## non-crystalline Zr<sub>0.71</sub>Pb<sub>0.29</sub>O<sub>1.71</sub>
ML-r²SCAN results
remark: a learned potential made the glass
dielectric constant κ (static): 23.7

## amorphous Ca51Si43Mg6 oxide
ML-r²SCAN results
remark: a learned potential made the glass
dielectric constant κ (static): 9.3

## amorphous Si43W29Ge19P9 oxynitride with 5% N
ML-r²SCAN results
remark: a learned potential made the glass
dielectric constant κ (static): 5.92

## non-crystalline Sn<sub>0.52</sub>Si<sub>0.23</sub>Zn<sub>0.21</sub>In<sub>0.04</sub>O<sub>1.77</sub>
ML-r²SCAN results
remark: a learned potential made the glass
dielectric constant κ (static): 11.8

## non-crystalline Sn<sub>0.12</sub>As<sub>0.06</sub>Te<sub>0.1</sub>Se<sub>0.72</sub>
ML-r²SCAN results
remark: a learned potential made the glass
dielectric constant κ (static): 12.6

## non-crystalline HfZrSiO<sub>x</sub>N<sub>y</sub> (Hf:Zr:Si = 45:45:10, O:N = 77:23)
ML-r²SCAN results
remark: a learned potential made the glass
dielectric constant κ (static): 22.3

## non-crystalline Sn<sub>0.45</sub>Si<sub>0.35</sub>In<sub>0.2</sub>O<sub>1.9</sub>
ML-r²SCAN results
remark: a learned potential made the glass
dielectric constant κ (static): 10.6

## non-crystalline Sr<sub>0.87</sub>Nb<sub>0.13</sub>O<sub>1.195</sub>
ML-r²SCAN results
remark: a learned potential made the glass
dielectric constant κ (static): 14.5

## non-crystalline Al<sub>0.32</sub>Hf<sub>0.3</sub>Zr<sub>0.3</sub>Si<sub>0.08</sub>O<sub>1.84</sub>
ML-r²SCAN results
remark: a learned potential made the glass
dielectric constant κ (static): 15.6

## non-crystalline In<sub>0.52</sub>Zn<sub>0.27</sub>Hf<sub>0.21</sub>O<sub>1.47</sub>
ML-r²SCAN results
remark: a learned potential made the glass
dielectric constant κ (static): 16.7

## amorphous Ti60Nb20Cu11Hf9 oxide
ML-r²SCAN results
remark: a learned potential made the glass
dielectric constant κ (static): 27.4

## non-crystalline Y<sub>0.76</sub>Hf<sub>0.13</sub>Ta<sub>0.11</sub>O<sub>1.675</sub>
ML-r²SCAN results
remark: a learned potential made the glass
dielectric constant κ (static): 19.5

## amorphous Sb25As38Se33S4
ML-r²SCAN results
remark: a learned potential made the glass
dielectric constant κ (static): 21.1

## non-crystalline Zn<sub>0.48</sub>In<sub>0.25</sub>Ge<sub>0.18</sub>Si<sub>0.09</sub>O<sub>1.395</sub>
ML-r²SCAN results
remark: a learned potential made the glass
dielectric constant κ (static): 12.0

## non-crystalline Zr<sub>0.72</sub>W<sub>0.28</sub>O<sub>2.28</sub>
ML-r²SCAN results
remark: a learned potential made the glass
dielectric constant κ (static): 18.9

## non-crystalline Au<sub>0.58</sub>Si<sub>0.2</sub>H<sub>0.22</sub> (density 2.564 g/cm³)
ML-r²SCAN results
remark: a learned potential made the glass
dielectric constant κ (static): 17.8

## non-crystalline SiMgAlZrO<sub>x</sub>N<sub>y</sub> (Si:Mg:Al:Zr = 31:28:22:19, O:N = 50:50)
ML-r²SCAN results
remark: a learned potential made the glass
dielectric constant κ (static): 12.5

## amorphous As6Ga6Ge6Te82
ML-r²SCAN results
remark: a learned potential made the glass
dielectric constant κ (static): 31.4

## non-crystalline Ga<sub>0.02</sub>Ge<sub>0.19</sub>Sb<sub>0.15</sub>Se<sub>0.64</sub>
ML-r²SCAN results
remark: a learned potential made the glass
dielectric constant κ (static): 12.7

## amorphous Ba48Zr23Ge20Ta9 oxide
ML-r²SCAN results
remark: a learned potential made the glass
dielectric constant κ (static): 14.5

## non-crystalline YAlO<sub>x</sub>N<sub>y</sub> (Y:Al = 70:30, O:N = 85:15)
ML-r²SCAN results
remark: a learned potential made the glass
dielectric constant κ (static): 16.7

## amorphous Ni60Ba23Zr12Al5 oxide
ML-r²SCAN results
remark: a learned potential made the glass
dielectric constant κ (static): 13.8

## non-crystalline W<sub>0.03</sub>Si<sub>0.28</sub>B<sub>0.69</sub> (density 2.234 g/cm³)
ML-r²SCAN results
remark: a learned potential made the glass
dielectric constant κ (static): 19.6

## non-crystalline In<sub>0.17</sub>Ge<sub>0.2</sub>Sb<sub>0.1</sub>Se<sub>0.53</sub>
ML-r²SCAN results
remark: a learned potential made the glass
dielectric constant κ (static): 24.0